compound; space group; system; method; remark; result
a-In0.58Si0.25Bi0.17O1.63; -; -; ML-r²SCAN+rVV10; a learned potential made the glass; modulus of elasticity in tension 83 GPa
CuInTiS6; No. 11; -; ML-r²SCANh; -; high-frequency dielectric constant 8.8
Nb(110)–1L antimonene interface; -; -; ML-r²SCAN+rVV10; -; rigid work of separation 1.76 J m-2
PbLaPaO2; I4mm; -; ML-HSE06; -; predicted energy gap 0.00 eV
SnTeS3; No. 186; -; ML-r²SCAN+rVV10; -; plasma energy ħω_p 0.64 eV
Zn2TeI2; No. 63; (100) face; ML-r²SCAN+rVV10; -; E_vac − E_VBM 5.91 eV
Cu2BeSiS4; I-42m; Nb on Si's site; ML-r²SCAN with HSE06 band edges; further charges may be stable; (+/0) thermodynamic transition level above the valence band edge 0.87 eV
Li4BaSrCaSi2P6; P1; (1-10) surface; ML-r²SCAN; -; E_surf 0.65 J m-2
a-Al0.28Ge0.27Se0.45; -; -; ML-r²SCAN+rVV10; a learned potential made the glass; modulus of elasticity in tension 50.3 GPa
CuYLi2I6; No. 31; -; ML-r²SCAN+rVV10; -; electron effective mass m* 1.54 m_e
Cu2RhO6S; No. 15; -; ML-r²SCAN; -; bulk modulus 119 GPa
BaSiBO4F; P21/c; -; ML-r²SCAN; -; bulk modulus 79 GPa
Pd2TlPO4; No. 23; -; ML-r²SCAN; -; effective mass of holes 1.34 m_e
Cr2ZrGeS6; Fdd2; -; ML-r²SCAN+rVV10; -; ΔEf -1.07 eV/atom
amorphous Bi73Co18P9 oxide; -; -; ML-r²SCAN+rVV10; a learned potential made the glass; modulus of elasticity in tension 45.9 GPa
Y3CNO; No. 8; -; ML-r²SCAN; -; predicted energy gap 0.38 eV
MoPtBa2O6; No. 14; -; ML-r²SCAN+U; -; electron effective mass m* 1.55 m_e
La2O3; P3m1; (10-12) surface, from the bulk band edges; ML-HSE06; -; E_vac − E_VBM 5.38 eV
Mg4Ag2Ge2O9; Cm; temperature: 300; ML-r²SCAN; -; isotopically pure average lattice thermal conductivity at room temperature (r2SCAN, BTE) 4.8 W/mK
AuPtZnCsSeO7; No. 9; -; ML-r²SCAN; without LO-TO splitting; highest optical phonon frequency at Γ 828 1/cm
SrDy3Si4; P21/m; -; ML-r²SCAN; -; bulk modulus 79 GPa
AgP3O8; No. 14; (101) face, from the bulk band edges; ML-HSE06; -; E_vac − E_VBM 8.66 eV
CdMgSrTe3; No. 36; -; ML-r²SCAN+rVV10; -; bulk modulus 32.7 GPa
Pr3YTa3MoO8; Pmmn; (100) surface; ML-RPBE; -; RPBE ΔE_ads(*O) -1.79 eV
UIn2Se12Cl3; P-1; -; ML-HSE06; -; predicted energy gap 1.94 eV
KNiO2; P-1; -; ML-r²SCAN; -; predicted energy gap 1.02 eV
H2ReI6; C2/c; -; ML-r²SCAN+rVV10; -; effective mass of holes 2.87 m_e
Ga3Zn2Rb2Se7; No. 58; -; ML-r²SCAN+rVV10; without LO-TO splitting; highest optical phonon frequency at Γ 300 1/cm
In2MnCs2Cl6; No. 12; -; ML-r²SCAN+U+rVV10; -; electron effective mass m* 0.80 m_e
Ga3NiMn2; No. 166; (01-18) face; ML-r²SCAN; -; workfunction 4.44 eV
Al2SrO4; No. 166; -; ML-r²SCAN+rVV10; -; static dielectric constant ε0 7.6
NiCa2F6; No. 147; -; ML-r²SCAN+U; -; electron effective mass m* 32 m_e